Neural-network predictions.

Al4HgP4S (P-421m)
functional: ML-r2SCAN+rVV10
mean lattice thermal conductivity with one isotope of each element at 300 K by the Boltzmann equation in r2SCAN: 7.4 W/(m K)

SrB5S7F3 (Cmc21), at a temperature of 300 K
functional: ML-r2SCAN
isotopically pure lattice thermal conductivity: 1.65 W/(m K)

Na3SbO4 (P-1)
functional: ML-r2SCAN
mean lattice thermal conductivity with one isotope of each element at 300 K by the Boltzmann equation in r2SCAN: 2.72 W/(m K)

Ag3VPuTeO10 (P-1), at a temperature of 300 K
functional: ML-r2SCAN
isotopically pure lattice thermal conductivity: 1.24 W/(m K)

Cu2EuRbF8 (R-3m), at a temperature of 300 K
functional: ML-r2SCAN
isotopically pure lattice thermal conductivity: 1.43 W/(m K)

SnZnLiAgO4 (I-4), at a temperature of 300 K
functional: ML-r2SCAN
isotopically pure lattice thermal conductivity: 2.39 W/(m K)

ZnNi2O4 (I41/a), at 300 K
functional: ML-r2SCAN+U
isotopically pure lattice thermal conductivity: 23.9 W/(m K)

Cd3Cs4Te3Se11 (C2/c)
functional: ML-r2SCAN+rVV10
mean lattice thermal conductivity with one isotope of each element at 300 K by the Boltzmann equation in r2SCAN: 0.38 W/(m K)

Sn4Na2O9 (P-3c1), at a temperature of 300 K
functional: ML-r2SCAN
isotopically pure lattice thermal conductivity: 6.8 W/(m K)

Ca2ZrMoO6 (P-1)
functional: ML-r2SCAN
mean lattice thermal conductivity with one isotope of each element at 300 K by the Boltzmann equation in r2SCAN: 5.7 W/(m K)

BaMn2Ge4S6 (Pbca), at 300 K
functional: ML-r2SCAN
isotopically pure lattice thermal conductivity: 1.13 W/(m K)

MgZnO2 (P3121), at 300 K
functional: ML-r2SCAN
isotopically pure lattice thermal conductivity: 13.1 W/(m K)